Machine-learning estimates for materials that may not exist (not first-principles results):

[ML-r2SCAN with HSE06 band edges] AuInMoS4 (P-1, No. 2), gold antisite on the indium site (Au_In) (remark: further charges may be stable): charge-state transition level (−1/0) referenced to the VBM = 0.66 eV
[ML-r2SCAN with HSE06 band edges] Ba3Zn2NiO6 (P2_1, No. 4), promethium substitutional on nickel (Pm_Ni) (remark: further charges may be stable; 4f levels left out): charge-state transition level (−1/0) referenced to the VBM = 2.98 eV
[ML-r2SCAN with HSE06 band edges] half-Heusler ZrCoBi, vacancy on the zirconium sublattice (V_Zr) (remark: further charges may be stable): charge-state transition level (−1/0) referenced to the VBM = 0.54 eV
[ML-r2SCAN with HSE06 band edges] AgCuAl2S4 (I-42m), Ti on Al's site (remark: further charges may be stable): charge-state transition level (−1/0) referenced to the VBM = 2.21 eV
[ML-HSE06 hybrid DFT] B2AsP (P3m1), C on P's site (remark: further charges may be stable): charge-state transition level (−1/0) referenced to the VBM = 0.05 eV
[ML-r2SCAN+rVV10 with HSE06 band edges] Ag3NbS4 (P-43m), N on S's site (remark: further charges may be stable): charge-state transition level (−1/0) referenced to the VBM = 0.76 eV
[ML-HSE06 hybrid DFT] yttrium disilicate (Y2Si2O7) (P2_1/c, No. 14), nitrogen substitutional on oxygen (N_O) (remark: further charges may be stable): charge-state transition level (−1/0) referenced to the VBM = 2.73 eV
[ML-HSE06 hybrid DFT] SrCa2V2O8 (R-3m, No. 166), lithium substitutional on calcium (Li_Ca) (remark: further charges may be stable): charge-state transition level (−1/0) referenced to the VBM = 0.68 eV
[ML-HSE06 hybrid DFT] Ru₃Al₂Si₃ (P-1), Dy-for-Ru substitution (remark: further charges may be stable; 4f levels left out): charge-state transition level (−1/0) referenced to the VBM = 0.20 eV
[ML-r2SCAN+rVV10 with HSE06 band edges] NaSr4SiS4 (Pban, No. 50), vacancy on the silicon sublattice (V_Si) (remark: further charges may be stable): charge-state transition level (−1/0) referenced to the VBM = 1.40 eV
[ML-r2SCAN with HSE06 band edges] Pr5Si2O8(SeO3)3F (P-1), interstitial H (remark: further charges may be stable; 4f levels left out): charge-state transition level (−1/0) referenced to the VBM = 3.39 eV
[ML-r2SCAN+rVV10 with HSE06 band edges] CuNbO3·H2O (Pnma, No. 62), vacancy on the copper sublattice (V_Cu) (remark: further charges may be stable): charge-state transition level (−1/0) referenced to the VBM = 0.61 eV
[ML-r2SCAN+rVV10 with HSE06 band edges] KCuS (Pnma, No. 62), fluorine substitutional on sulfur (F_S) (remark: further charges may be stable): charge-state transition level (−1/0) referenced to the VBM = 1.80 eV
[ML-HSE06 hybrid DFT] Hf2Ti4Be3Zn3N12 (P21/c), N vacancy (remark: further charges may be stable): charge-state transition level (−1/0) referenced to the VBM = 2.03 eV
[ML-HSE06 hybrid DFT] lithium metagermanate (Li2GeO3) (Cmc2_1, No. 36), aluminum substitutional on germanium (Al_Ge) (remark: further charges may be stable): charge-state transition level (−1/0) referenced to the VBM = 1.60 eV
[ML-r2SCAN+rVV10 with HSE06 band edges] BiSbTe3 (Pnma, No. 62), tellurium antisite on the antimony site (Te_Sb) (remark: further charges may be stable): charge-state transition level (−1/0) referenced to the VBM = 0.67 eV
[ML-HSE06 hybrid DFT] Cd3BeTe4 (I-42m, No. 121), lithium substitutional on cadmium (Li_Cd) (remark: further charges may be stable): charge-state transition level (−1/0) referenced to the VBM = 0.05 eV
[ML-r2SCAN with HSE06 band edges] zinc pyrovanadate (Zn2V2O7) (C2/c, No. 15), molybdenum substitutional on vanadium (Mo_V) (remark: further charges may be stable): charge-state transition level (−1/0) referenced to the VBM = 3.85 eV
[ML-HSE06 hybrid DFT] Ga4SbAs3 (P-43m, No. 215), tungsten substitutional on antimony (W_Sb) (remark: further charges may be stable): charge-state transition level (−1/0) referenced to the VBM = 0.34 eV
[ML-DD-RSH-CAM] SrZn₂As₂ (I4/mmm), K-for-Zn substitution (remark: further charges may be stable): charge-state transition level (−1/0) referenced to the VBM = 0.00 eV
[ML-HSE06 hybrid DFT] CsRb2SbCl6 (R3, No. 146), silicon substitutional on antimony (Si_Sb) (remark: further charges may be stable): charge-state transition level (−1/0) referenced to the VBM = 2.68 eV
[ML-r2SCAN+rVV10 with HSE06 band edges] Y4N2S3 (C2/c, No. 15), bromine substitutional on sulfur (Br_S) (remark: further charges may be stable): charge-state transition level (−1/0) referenced to the VBM = 3.06 eV
[ML-r2SCAN meta-GGA] zirconia (ZrO2) (P2_1/c, No. 14), niobium substitutional on zirconium (Nb_Zr) (remark: further charges may be stable): charge-state transition level (−1/0) referenced to the VBM = 4.29 eV
[ML-HSE06 hybrid DFT] barium triselenide (BaSe3) (P-42_1m, No. 113), iodine substitutional on selenium (I_Se) (remark: further charges may be stable): charge-state transition level (−1/0) referenced to the VBM = 1.37 eV
[ML-DD-RSH-CAM] Ag6MoWN2O6 (P1, No. 1), nitrogen antisite on the oxygen site (N_O) (remark: further charges may be stable): charge-state transition level (−1/0) referenced to the VBM = 0.95 eV
[ML-r2SCAN with HSE06 band edges] tetragonal chalcocite (copper(I) sulfide), phosphorus substitutional on sulfur (P_S) (remark: further charges may be stable): charge-state transition level (−1/0) referenced to the VBM = 0.30 eV
[ML-r2SCAN meta-GGA] Ga2O3 (C2/m), Mg on Ga's site (remark: further charges may be stable): charge-state transition level (−1/0) referenced to the VBM = 1.10 eV
[ML-r2SCAN+rVV10 with HSE06 band edges] gallium telluride (GaTe) (P6_3/mmc, No. 194), antimony substitutional on tellurium (Sb_Te) (remark: further charges may be stable): charge-state transition level (−1/0) referenced to the VBM = 0.01 eV
[ML-HSE06 hybrid DFT] magnesium titanate (MgTiO3) (R-3, No. 148), nitrogen substitutional on oxygen (N_O) (remark: further charges may be stable): charge-state transition level (−1/0) referenced to the VBM = 2.23 eV
[ML-r2SCAN with HSE06 band edges] CuPt2S4 (P2/m, No. 10), fluorine substitutional on sulfur (F_S) (remark: further charges may be stable): charge-state transition level (−1/0) referenced to the VBM = 0.82 eV
[ML-HSE06 hybrid DFT] alpha-germanium nitride, carbon substitutional on nitrogen (C_N) (remark: further charges may be stable): charge-state transition level (−1/0) referenced to the VBM = 2.19 eV
[ML-HSE06 hybrid DFT] Sc2W3O12 (Pbcn), interstitial H (remark: further charges may be stable): charge-state transition level (−1/0) referenced to the VBM = 4.91 eV